Compound, Symmetry, Functional, Remark, Result
HfAl10Tl8Cu2Ge9O40, #81, ML-HSE06 hybrid DFT, without LO-TO splitting, maximum zone-center phonon frequency (no LO-TO splitting) 972 1/cm
MnS, #84, ML-r2SCAN meta-GGA, -, electronic dielectric constant 5.38
Fe3Mn2Se4, #189, ML-r2SCAN meta-GGA, without LO-TO splitting, maximum zone-center phonon frequency (no LO-TO splitting) 259 1/cm
Ti2ZrO2, #15, ML-HSE06 hybrid DFT, -, estimated energy gap 0.00 eV